Estimated by a model fitted to DFT

Q: What does ML-HSE06 give for the silicon–lithium complex (Si_i–Li_i) in diamond cubic elemental silicon [Fd-3m]?
A: The binding energy (positive if they attract) (Li_i(+1) + Si_i(-1) + e⁻ → Li_i–Si_i(-1)) is 1.42 eV.

Task: estimate the ML-HSE06 result for the vacancy–phosphorus complex (Va_C–P_C) in 4H-carborundum [P63mc].
Answer: binding energy (positive if they attract) (P_C(+1) + v_C(-2) → P_C–v_C(-1)) 1.9 eV